Task: estimate the ML-DFT (r2SCAN) result for BaAg(SO4)2 (P-1).
Answer: ΔHf -1.7 eV/atom

Q: What does ML-r2SCAN+rVV10 give for a neutral S monovacancy in LaScSb2S6 (I4/mmm) (S-rich)?
A: The energy of formation is 1.4 eV.

Q: What does ML-hybrid DFT (HSE06) give for Ca2Tb2Se5 (P-3m1) (remark: 4f levels left out)?
A: The predicted band-gap energy is 2.4 eV.

Q: What does an ML model of a dielectric-dependent hybrid + SOC give for the β-(InxGa1−x)2O3 (x = 0.125)/β-AlxIn1−xGaO3 (x = 0.5) heterojunction (substrate: β-Al0.5Ga1.5O3(−201)) (remark: this method failed a lab check)?
A: The valence band discontinuity ΔEv (positive if higher in β-In0.25Ga1.75O3) is -0.3 eV.

Task: estimate the ML-DFT (r2SCAN) result for CdPtO2(OH)2 (C2/m).
Answer: total (electronic + ionic) dielectric constant 8

Task: estimate the ML-DFT (r2SCAN) result for Cu2InF8 (C2/m).
Answer: predicted band-gap energy 0.0 eV

Q: What does ML-hybrid DFT (HSE06) give for the (10-1) surface of CuHgO2 (P21/c) (from the bulk band edges)?
A: The ionization potential is 6.4 eV.

Task: estimate the ML-r2SCAN+rVV10 result for a Sr2Ca3Sb3(0001) slab (P6_3/mcm).
Answer: electron work function 2.2 eV

Task: estimate the ML-r2SCAN+rVV10 result for tungsten (110) on ruthenium dioxide (110) (remark: this method failed a lab check).
Answer: work of separation 3.9 J m⁻²

Task: estimate the ML model of the study of adsorption in HSE06+D4 (starting from r2SCAN's structures) result for a Ta2Fe3Pt(10-13) slab (P6_3/mmc).
Answer: energy of adsorption of CO from the D4-corrected HSE06 hybrid functional -2.7 eV

Task: estimate the ML-hybrid DFT (HSE06) result for an olivine-type Ca2SiS4(010) slab (from the bulk band edges).
Answer: ionization potential 6.4 eV

Task: estimate the ML-DFT (r2SCAN) result for Ga12Ni5Ge18 (Pnma).
Answer: modulus of rigidity (G) 50 GPa